Calculated results with some random noise added

4H-SiC, vacancy-mediated O diffusion on the Si sublattice, q=0, unpaired electrons: 2 by approximate r2SCAN (remark: In r2SCAN the search met a form with two or more host atoms on other elements' sites, 5.6 eV under the path's top; The r2SCAN search in 96 sites also met a path whose top is at only about 6.6 eV; If the spin changes on the way, to 0 unpaired electrons, the barrier in r2SCAN could be as low as 5.44 eV; If the spin changes on the way, to 0 unpaired electrons, the barrier in HSE06 could be as low as 5.82 eV, or lower if opposite spins part; In r2SCAN, in the smaller cell, this record's own spin lies at only 6.23 eV at the highest saddle of the path with 0 unpaired electrons) => 2D migration barrier in the (0 0 1) plane 7.54 eV